Surrogate-model predictions for known or invented materials (not simulated directly):

Y0.7In0.3O1.5 deposited on GaN was studied in ML-r2SCAN with hybrid band edges (remark: a learned potential made the glass; this method failed a lab check), where its electron tunneling barrier equals 0.0 eV.
ScO0.91P0.39 deposited on Si was studied in ML-r2SCAN with hybrid band edges (remark: a learned potential made the glass; this method failed a lab check), where its electron tunneling barrier equals 1.1 eV.
LaTaO4 deposited on single-layer WSe2 was studied in ML-r2SCAN with hybrid band edges (remark: a learned potential made the glass; this method failed a lab check), where its electron tunneling barrier equals 1.9 eV.
amorphous Pr0.7Mg0.3O1.16N0.13 on GaP was studied in ML-r2SCAN with hybrid band edges (remark: a learned potential made the glass; this method failed a lab check; 4f levels left out), where its electron tunneling barrier equals 0.9 eV.
Hf0.8Ga0.2O1.63N0.18 deposited on GaN was studied in ML-r2SCAN with hybrid band edges (remark: a learned potential made the glass; this method failed a lab check), where its electron tunneling barrier equals 1.6 eV.
Lu0.8Ta0.2O1.7 deposited on GaN was studied in ML-r2SCAN with hybrid band edges (remark: a learned potential made the glass; this method failed a lab check), where its electron tunneling barrier equals 1.6 eV.
Al0.8P0.2O1.7 deposited on AlGaAs2 was studied in ML-r2SCAN with hybrid band edges (remark: a learned potential made the glass; this method failed a lab check), where its electron tunneling barrier equals 1.9 eV.
Within ML-r2SCAN with hybrid band edges, Hf0.8Y0.2O1.63N0.18 deposited on 4H-SiC (remark: a learned potential made the glass; this method failed a lab check) is found to have an electron tunneling barrier of 0.5 eV.
Within ML-r2SCAN with hybrid band edges, Al2Ge2O7 deposited on SiGe (remark: a learned potential made the glass; this method failed a lab check) is found to have an electron tunneling barrier of 1.2 eV.
Within ML-r2SCAN with hybrid band edges, amorphous Ho0.8Tm0.2O1.09N0.27 on GaN (remark: a learned potential made the glass; this method failed a lab check; 4f levels left out) is found to have an electron tunneling barrier of 1.1 eV.
Within ML-r2SCAN with hybrid band edges, Zr0.6Nb0.4S2.2 deposited on 4H-SiC (remark: a learned potential made the glass; this method failed a lab check) is found to have an electron tunneling barrier of 0.1 eV.
amorphous Nb0.9Pr0.1O2.4 on Ge was studied in ML-r2SCAN with hybrid band edges (remark: a learned potential made the glass; this method failed a lab check; 4f levels left out), where its electron tunneling barrier equals 1.2 eV.